Surrogate-model predictions

bixbyite indium(III) oxide, W–Re defect pair (W_In–Re_In); ML-DFT-HSE06; complex binding energy (energy released on pairing) for Re_In⁺ + W_In³⁺ + e⁻ ⇌ (Re_In–W_In)³⁺: -0.12 eV
cubic diamond (carbon), In–Ge defect pair (In_C–Ge_C); estimated DFT-HSE06; complex binding energy (energy released on pairing) for Ge_C⁰ + In_C⁰ ⇌ (Ge_C–In_C)⁰: -1.05 eV
low quartz (silica), complex of the vanadium interstitial and Ge substituting for Si; ML-estimated DFT-HSE06; complex binding energy (energy released on pairing) for Ge_Si⁰ + vanadium_i⁻ ⇌ (Ge_Si–vanadium_i)⁻: 1.79 eV
wurtzite aluminum nitride (P63mc), Al–P defect pair (Al_i–P_N); ML-predicted DFT-HSE06; complex binding energy (energy released on pairing) for P_N⁰ + Al_i³⁺ ⇌ (P_N–Al_i)³⁺: 0.61 eV
ceria (CeO2) (Fm-3m), P on Ce's site next to Ti on Ce's site; surrogate DFT-HSE06; complex binding energy (energy released on pairing) for P_Ce²⁺ + Ti_Ce²⁺ ⇌ (P_Ce–Ti_Ce)⁴⁺: 0.41 eV
zinc-blende ZnS (F-43m), Na on Zn's site next to W on Zn's site; ML-predicted DFT-HSE06; complex binding energy (energy released on pairing) for Na_Zn⁻ + W_Zn²⁺ ⇌ (Na_Zn–W_Zn)⁺: 0.89 eV
monoclinic zirconium dioxide, K–Sb defect pair (K_i–Sb_Zr); ML-predicted DFT-HSE06; complex binding energy (energy released on pairing) for Sb_Zr⁺ + K_i⁺ ⇌ (Sb_Zr–K_i)²⁺: 0.01 eV
IGZO (P2/m), Mg–Hf defect pair (Mg_Zn–Hf_Zn), ordered alloy; estimated DFT-HSE06; complex binding energy (energy released on pairing) for Fermi energy at the conduction band edge: 0.08 eV